Calculated results with some random noise added

approximate DFT-HSE06 gives a Hf dopant on an Y site complexed with a N dopant on an O site in bixbyite Y₂O₃ a (+1/0) defect level above the top of the valence band of 2.31 eV.
approximate DFT-HSE06 predicts that a La dopant on an Al site complexed with a Zr dopant on an Al site in α-Al₂O₃ has a (+1/0) defect level above the top of the valence band of 6.23 eV.
approximate DFT-HSE06 gives a N dopant on an O site complexed with a Nb dopant on a Hf site in monoclinic HfO₂ (remark: the host may rearrange around N_O–Nb_Hf(+4)) a (+5/+4) defect level above the top of the valence band of 1.12 eV.
approximate DFT-HSE06 predicts that a F dopant on a C site complexed with a P dopant on a Si site in 4H-SiC has a (+2/+1) defect level above the top of the valence band of 1.77 eV.
approximate DFT-HSE06 gives N on O's site next to a vacancy of O in MgO [Fm-3m] (remark: N_O–v_O(+5) may not be converged) a (+5/+2) defect level above the top of the valence band of -0.29 eV.
approximate DFT-HSE06 gives a B dopant on a Ga site complexed with a Li dopant on a Ga site in wurtzite GaN [P6₃mc, no. 186] (remark: the host may rearrange around B_Ga–Li_Ga(+2); the host may rearrange around B_Ga–Li_Ga(+1)) a (+2/+1) defect level above the top of the valence band of 0.16 eV.
approximate DFT-HSE06 predicts that substitutional O complexed with substitutional O in cubic diamond (C) has a (+2/+1) defect level above the top of the valence band of 1.49 eV.
approximate DFT-HSE06 predicts that a C dopant on an O site complexed with F at an interstitial site in alpha-quartz SiO₂ [P3₂21, no. 154] (remark: C_O–F_i(+3) can rearrange into a lower defect; C_O–F_i(+3) may not be converged; C_O–F_i can rearrange into a lower defect; the host may rearrange around C_O–F_i(+3)) has a (+3/+1) defect level above the top of the valence band of 0.87 eV.
approximate DFT-HSE06 gives a Cl dopant on an O site complexed with a Zn dopant on a Cu site in cuprite (Cu₂O) (remark: Cl_O–Zn_Cu(+2) is lower with its parts further apart) a (+2/+1) defect level above the top of the valence band of 0.31 eV.
approximate DFT-HSE06 gives a Fe dopant on a Ga site complexed with a Li dopant on a Ga site in β-Ga₂O₃ [C2/m, no. 12] a (0/-1) defect level above the top of the valence band of 1.45 eV.
approximate DFT-HSE06 gives a missing O atom complexed with H at an interstitial site in A-type La₂O₃ a (-2/-3) defect level above the top of the valence band of 4.95 eV.
approximate DFT-HSE06 predicts that a C dopant on a B site complexed with a S dopant on a N site in cubic BN [F4̄3m, no. 216] (remark: C_B–S_N can rearrange into a lower defect) has a (+2/+1) defect level above the top of the valence band of 4.31 eV.
approximate DFT-HSE06 gives Ge on Zr's site next to Sc on Zr's site in monoclinic ZrO2 [P21/c] a (0/-1) defect level above the top of the valence band of 0.95 eV.
approximate DFT-HSE06 gives a B dopant on a Si site complexed with a C dopant on a N site in orthorhombic Si₂N₂O [Cmc2₁, no. 36] (remark: B_Si–C_N can rearrange into a lower defect) a (0/-1) defect level above the top of the valence band of 1.51 eV.
approximate DFT-HSE06 predicts that a Si dopant on an In site complexed with a Ti dopant on an In site in bixbyite In₂O₃ has a (+3/+2) defect level above the top of the valence band of 0.32 eV.
approximate DFT-HSE06 predicts that a Mg dopant on a Ti site complexed with a N dopant on an O site in anatase (TiO₂) has a (0/-3) defect level above the top of the valence band of 2.52 eV.
approximate DFT-HSE06 predicts that an Ag dopant on a Zn site complexed with a Cl dopant on a S site in cubic ZnS has a (+1/0) defect level above the top of the valence band of 0.13 eV.
approximate DFT-HSE06 predicts that a missing Zr atom complexed with H at an interstitial site in monoclinic ordered Hf₀.₅Zr₀.₅O₂ [Pc, no. 7] (ordered alloy phase) (remark: the host may rearrange around v_Zr–H_i(+1); the host may rearrange around v_Zr–H_i(0)) has a (+1/0) defect level above the top of the valence band of 0.82 eV.
approximate DFT-HSE06 gives a Be dopant on a Ga site complexed with a missing Sb atom in zincblende GaSb [F4̄3m, no. 216] (remark: the host may rearrange around Be_Ga–v_Sb(-2)) a (0/-2) defect level above the top of the valence band of 0.45 eV.
approximate DFT-HSE06 predicts that a N dopant on a P site complexed with a missing P atom in zincblende InP [F4̄3m, no. 216] has a (+3/+1) defect level above the top of the valence band of 0.14 eV.
approximate DFT-HSE06 predicts that substitutional Au complexed with H at an interstitial site in diamond cubic Si has a (+1/0) defect level above the top of the valence band of 0.64 eV.
approximate DFT-HSE06 predicts that a N dopant on a S site complexed with a Nb dopant on a W site in 2H-WS₂ [P6₃/mmc, no. 194] has a (0/-1) defect level above the top of the valence band of 0.14 eV.
approximate DFT-HSE06 predicts that a B dopant on a Ge site complexed with a missing Si atom in zincblende Si₀.₅Ge₀.₅ [F4̄3m, no. 216] (ordered alloy phase) (remark: at or just beyond a band edge in HSE06) has a (-2/-3) defect level above the top of the valence band of 0.95 eV.
approximate DFT-HSE06 predicts that a N dopant on an O site complexed with a missing Al atom in rhombohedral LaAlO₃ [R3̄c, no. 167] (remark: N_O–v_Al(+5) may not be converged; the host may rearrange around N_O–v_Al(+4)) has a (+5/+4) defect level above the top of the valence band of 0.18 eV.
approximate DFT-HSE06 predicts that a Zn-on-Ga antisite defect complexed with a missing In atom in monoclinic InGaZnO₄ [P2/m, no. 10] (ordered alloy phase) (remark: Zn_Ga–v_In(-4) can rearrange into a lower defect; Zn_Ga–v_In(-4) may not be converged; Zn_Ga–v_In can rearrange into a lower defect) has a (-3/-4) defect level above the top of the valence band of 2.49 eV.
approximate DFT-HSE06 predicts that C on N's site next to Mg on Si's site in β-Si3N4 [P63/m] (remark: C_N–Mg_Si(+3) can rearrange into a lower defect; C_N–Mg_Si can rearrange into a lower defect) has a (+3/+2) defect level above the top of the valence band of -0.05 eV.
approximate DFT-HSE06 gives a Si dopant on a Ga site complexed with H at an interstitial site in cubic GaAs a (+2/0) defect level above the top of the valence band of 0.55 eV.